Machine-learning estimates, not calculations

With surrogate r2SCAN+rVV10, we obtain for a VRh3(100) (Pm-3m)/BiCuS2(001) (Pnma) junction (remark: this method failed a lab check: work of separation) an interface separation energy of 2.6 J/m2. Calculations on a Ta2Ni(101) (I4/mcm)/Ti2AlN(0001) (P63/mmc) junction with surrogate r2SCAN+rVV10 yield an interface separation energy of 4.66 J/m2. With surrogate r2SCAN+rVV10, we obtain for P4/mmm TaRu(111) on Pm-3m AuZn(110) an interface separation energy of 3.58 J/m2. With surrogate r2SCAN+rVV10, we obtain for a CdSnP2(110) (I-42d)/LaLuO3(001) (Pnma) junction an interface separation energy of 1.32 J/m2.